Estimates for ideal, clean interfaces

Formula	Method	Interface separation energy [J/m2]
delafossite PtCoO2(0001) covered by B2 PrMg(110)	ML-estimated r2SCAN+rVV10	5.32